Surrogate-model predictions

compound	space group	case	method	result
romarchite (SnO)	-	Cd_Sn-Ga_Sn pair	ML-predicted HSE06	binding energy (Fermi level at the valence band's top) 0.13 eV
wurtzite AlN	-	In-on-Al substitution in the first coordination shell of Si on the Al sublattice	ML-HSE06	stabilization energy of the pair in In_Al(0) + Si_Al(+1) → In_Al–Si_Al(+1) 0.07 eV
B1 MgO	-	complex of a missing Mg atom and a Co interstitial	estimated HSE06	pair binding energy (v_Mg(-1) + Co_i(+3) → v_Mg–Co_i(+2)) 3.49 eV
wurtzite GaN	P63mc	In on Ga's site next to Nb on Ga's site	estimated HSE06	binding energy (Fermi level at the valence band's top) 0.09 eV
monoclinic ZrO2	-	Ta replacing a Zr atom paired with Ta at a Zr site	surrogate HSE06	binding energy at E_F = the conduction band's bottom 0.18 eV
diamond (C)	-	nearest-neighbor pair of a Be_i interstitial and beryllium replacing a carbon atom	surrogate HSE06	energy lowering upon pairing, Be_C(-2) + Be_i(+1) → Be_C–Be_i(-1) 3.5 eV
α-Al2O3	-	single Fe atom replacing Al paired with Mg substituting for Al at nearest-neighbour distance	ML-HSE06	charge-conserving binding energy for Fe_Al(+2) + Mg_Al(0) → Fe_Al–Mg_Al(+2) 0.43 eV
quartz (SiO2)	P3221	S on O's site next to Y on Si's site	ML-estimated HSE06	energy gain upon S_O(+2) + Y_Si(+2) → S_O–Y_Si(+4) 4.36 eV